Estimates, from a fitted model

For each compound: ML-estimated fundamental gap [eV]; ML-estimated characteristic Debye temperature [K]; ML-estimated thermal conductivity [W/m·K]; ML-estimated ε_0; ML-estimated volume modulus [GPa]
Cs₂MgSe₈Si₃ = 2.90 163 0.65 7.8 18.3
HgO₆Sr₂V = 2.74 298 1.6 13 84
KBi2.7Er0.3S5 = 1.14 188 0.63 52 33.1
ZnMo0.58W0.42O4 = 3.47 345 2.1 11 98
Nd5Br3O6 = 4.83 287 2.6 15 74
Cu₇FSnTe₅ = 0.74 194 0.9 14 50
Sn₀.₇₇Co₀.₂₃O₂ = 2.73 523 13 13 201
Li₂EuGeS₁.₆O₂.₄ = 2.58 365 2.5 10 64
TlIn₀.₄Zn₀.₆Se₂ (I4̄2d) = 1.59 158 0.45 20 27.5
Ag₂In₂Se₆Sn = 1.30 169 0.61 13 32.9
CdIn4As4S = 0.59 226 4.8 14 58
Li₀.₁₅MgAg₁.₈₅SnSe₄ = 1.53 181 0.63 9 43.0
In₄S₄Sn = 1.41 214 0.9 20 36.2
TiV₀.₉₅P₀.₀₅O₄ = 1.47 570 3.1 32 153
B₄EuGa₃S₁₂ = 2.12 291 2.2 9 42.7
Lu₂NO₉V₃ = 1.31 415 1.9 20 138
Cd₀.₀₃TeZn₀.₉₇ = 2.24 223 7.5 10 49.7
B₀.₉₈Ga₀.₀₂N = 5.89 1436 130 6.4 246
CaMgO₇P₂ = 7.92 582 2.6 7.9 96
Y₃Si₄.₉₂Ge₀.₀₈N₉O = 4.03 669 6.8 14 166
TeP₀.₉₈Tb₀.₀₂H₅ = 3.30 192 2.5 6.3 9.2
AlBF₂O₃Sr = 7.76 491 3.5 9 83
CsHgLaTe₃ = 1.87 123 0.47 13 19.0
NNdO₅Sb₂ = 2.97 305 1.7 14 74